Estimates from a network trained on simulations (not calculations):

compound & space group & system & theory & remark & result \\
\hline
tetragonal Mg3CdSe4 & P-4m2 & - & ML-r2SCAN+rVV10 & - & isotope-pure κph at T = 300 K, averaged over directions (BTE, r2SCAN) 8.7 W/m-K \\
orthorhombic Li3Zn2AuC14 & Cmmm & - & ML-DFT (PBEsol) & - & estimated bandgap 0.00 eV \\
LaScO3/LaAlxY1−xO3 (x = 0.75) interface on LSAT(001) & - & - & an ML model of a dielectric-dependent hybrid+SOC & this method failed a lab check & barrier height for electrons going from LaScO3 to LaAl0.75Y0.25O3 -0.07 eV \\
Zr2MnB2 & P4/mbm & (210) surface & ML-r2SCAN meta-GGA & - & workfunction 3.81 eV \\
amorphous Ge0.58Si0.09Te0.03Se0.3 & - & - & ML-r2SCAN+D3 & a learned potential made the glass & formation energy -0.06 eV atom⁻¹ \\
Cu2MnSnTe2Se2 & C2 & - & ML-r2SCAN+rVV10 & - & hole effective mass mh* 0.74 m_0 \\
amorphous Sn0.5Zn0.26Al0.14Mg0.1O1.57 & - & - & ML-r2SCAN+rVV10 & a learned potential made the glass & gravimetric density 5.75 g/cm^3 \\
amorphous Si0.15As0.31Sb0.08Te0.46 & - & - & ML-HSE06 hybrid DFT & a learned potential made the glass & estimated Eg excluding tail states 1.52 eV \\